Calculated results with some random noise added

[approximate HSE06] zinc-blende GaAs (space group F-43m), As on Ga's site next to O on As's site: binding energy (positive if they attract) (between neutral defects) = 1.01 eV
[approximate r2SCAN] Y2O3 (space group Ia-3), Zr migration by the interstitial mechanism, bixbyite, charge +4 (remark: r2SCAN's barrier changed by -0.51 eV from the smaller supercell to the larger, so it may not be converged in the cell's size; In r2SCAN a form with the displaced host atom further from the guest, or the host further rearranged, lies up to 0.5 eV below the lowest compact form): migration barrier (in all three dimensions) = 1.83 eV
[approximate HSE06] Si, Al–Sn defect pair (Al_Si–Sn_Si) (remark: Al_Si–Sn_Si(0) may not be converged): binding energy (positive if they attract) (Fermi level at the valence band's top) = 0.13 eV
[approximate HSE06] alpha-Al2O3 (space group R-3c), Ca on Al's site next to Zr on Al's site: binding energy (positive if they attract) (Ca_Al(-1) + Zr_Al(-1) → Ca_Al–Zr_Al(-2)) = 0.13 eV
[approximate r2SCAN] HfO2 (space group P2_1/c), N hopping between interstitial positions, monoclinic, q = +3: migration barrier (within the (1 0 0) plane) = 2.09 eV
[approximate r2SCAN] SiC (space group P6_3mc), Ga hopping between interstitial positions, 4H, q = +3: migration barrier (within the (0 0 1) plane) = 1.59 eV
[approximate HSE06] quartz (SiO2) (space group P3_221), S–Zr defect pair (S_O–Zr_Si): transition level above valence band (+1/0) = 2.44 eV
[approximate HSE06] bixbyite In2O3, Hf–W defect pair (Hf_In–W_In) (remark: Hf_In–W_In(+4) may not be converged): binding energy (positive if they attract) (Hf_In(+1) + W_In(+3) → Hf_In–W_In(+4)) = -1.43 eV
[approximate HSE06] BN (space group F-43m), S on N's site next to a vacancy of N (remark: S_N–v_N can rearrange into a lower defect): transition level above valence band (+2/+1) = 3.46 eV
[approximate HSE06] rutile SnO2 (space group P4_2/mnm), vacancy–H defect pair (V_O–H_i) (remark: the atom fills the vacancy): transition level above valence band (+3/+1) = 1.86 eV
[approximate r2SCAN] BAs (space group F-43m), V_B-mediated Ca_B diffusion, zinc-blende, q = -4 (remark: The guest and the vacancy have formal charges of one sign, so they may repel, and be kept together only by the definition; The r2SCAN search in 216 sites also met a path whose top is at only about 3.2 eV): migration barrier (in all three dimensions) = 3.61 eV
[approximate r2SCAN] ZrO2 (space group P21/c), Zn migration by the interstitial mechanism, monoclinic, charge 0: migration barrier (at least along [0 1 0]) = 2.41 eV
[approximate r2SCAN] CoSi2 (space group Fm-3m), W migration by the vacancy mechanism, fluorite-type, on Co's site, paired with a vacancy of Co: migration barrier (in all three dimensions) = 2.66 eV
[approximate r2SCAN] ZnS (space group F-43m), P hopping between interstitial positions, zinc-blende, q = -1: migration barrier (in all three dimensions) = 0.79 eV
[approximate HSE06] InP, O–S defect pair (O_P–S_P) (remark: the host may rearrange around O_P–S_P(0)): transition level above valence band (+2/0) = 1.07 eV
[approximate HSE06] anatase TiO2 (space group I4_1/amd), Mg–H defect pair (Mg_Ti–H_i): binding energy (positive if they attract) (Mg_Ti(-2) + H_i(+1) → Mg_Ti–H_i(-1)) = 1.29 eV
[approximate HSE06] HfZrO4 (space group Pc), Ga–Y defect pair (Ga_Hf–Y_Hf), atomically ordered alloy (remark: the host may rearrange around Ga_Hf–Y_Hf(+2); the host may rearrange around Ga_Hf–Y_Hf(+1)): transition level above valence band (+2/+1) = 0.21 eV
[approximate HSE06] β-Si3N4, O–H defect pair (O_N–H_i) (remark: the host may rearrange around O_N–H_i(0)): transition level above valence band (0/-2) = 5.1 eV
[approximate HSE06] ZnO, Cu–Zn defect pair (Cu_Zn–Zn_i): binding energy (positive if they attract) (Fermi level at mid-gap) = 1.07 eV
[approximate HSE06] 2H-WSe2 (space group P63/mmc), N on Se's site next to a vacancy of Se: binding energy (positive if they attract) (Fermi level at mid-gap) = 0.09 eV
[approximate r2SCAN] MoS2 (space group P6_3/mmc), F hopping between interstitial positions, bulk 2H, q = -1 (remark: r2SCAN's barrier changed by -0.11 eV from the smaller supercell to the larger, so it may not be converged in the cell's size): migration barrier (within the (0 0 1) plane) = 0.84 eV
[approximate HSE06] MgO, B–Na defect pair (B_Mg–Na_Mg) (remark: some electrons of B_Mg(-2) may be the host's own): binding energy (positive if they attract) (Fermi level at the conduction band's bottom) = 0.09 eV
[approximate HSE06] HfSiO4 (space group I41/amd), vacancy of O next to a vacancy of Si (remark: v_O–v_Si(+2) can rearrange into a lower defect; the host may rearrange around v_O–v_Si(+2); the host may rearrange around v_O–v_Si(+1); v_O–v_Si can rearrange into a lower defect): transition level above valence band (+2/+1) = 1.46 eV
[approximate HSE06] C-type Sc2O3, Si–Zr defect pair (Si_Sc–Zr_Sc): binding energy (positive if they attract) (Si_Sc(-1) + Zr_Sc(0) → Si_Sc–Zr_Sc(-1)) = 0.47 eV